Crystal  Space group  Functional  Remark  Highest-frequency Γ mode without LO–TO splitting [cm-1]
monoclinic Ba2Ti3S8  C2/m, monoclinic  ML-r2SCAN+rVV10  without LO-TO splitting  373
hexagonal scandium phosphide  P63mc, hexagonal  ML-r2SCAN+rVV10  without LO-TO splitting  354
Ba3U2O9  C2/c  ML-HSE  without LO-TO splitting  811
monoclinic Y9ScIn2O18  Cm, monoclinic  ML-HSE  without LO-TO splitting  628
Nb2Ag6Pd6O25  P4/mmm  ML-r²SCAN  without LO-TO splitting  718
triclinic GdLuGaAlO6  P-1, triclinic  ML-HSE  without LO-TO splitting  722
tetragonal potassium peroxide  P-421m, tetragonal  ML-r²SCAN  without LO-TO splitting  808
Ge4As3  R-3m  ML-r2SCAN+rVV10  without LO-TO splitting  228
Ba2NaRuO6  R3  ML-r²SCAN  without LO-TO splitting  723
monoclinic Dy2PdGeO6  C2/c, monoclinic  ML-r²SCAN  without LO-TO splitting  731
monoclinic strontium indate  C2, monoclinic  ML-r²SCAN  without LO-TO splitting  619
trigonal Cd3Te2S  P31m, trigonal  ML-r2SCAN+rVV10  without LO-TO splitting  257
monoclinic Mg4TaNbAg6O12  C2/m, monoclinic  ML-r2SCANh  without LO-TO splitting  766
triclinic Au2Cu5B4O14  P-1, triclinic  ML-r²SCAN  without LO-TO splitting  1379
monoclinic PtSe3  P21/m, monoclinic  ML-r2SCAN+rVV10  without LO-TO splitting  259
BiInS2  P3m1  ML-r2SCAN+rVV10  without LO-TO splitting  266
hexagonal YAg7F12  P63/m, hexagonal  ML-r²SCAN  without LO-TO splitting  436
hexagonal FeNi6B3  P63mc, hexagonal  ML-r²SCAN  without LO-TO splitting  633
triclinic AgPdF6  P-1, triclinic  ML-r²SCAN  without LO-TO splitting  591
orthorhombic La21Al7Te42MoS3  Cmc21, orthorhombic  ML-r2SCAN+rVV10  without LO-TO splitting  387
monoclinic Mg2ScBe2C2N  P21/m, monoclinic  ML-r²SCAN  without LO-TO splitting  885
triclinic FeSi4As4  P1, triclinic  ML-HSEsol  without LO-TO splitting  475
monoclinic TlNbOBr4  C2, monoclinic  ML-r2SCAN+rVV10  without LO-TO splitting  696
Ga8As7N  F-43m  ML-r²SCAN  without LO-TO splitting  407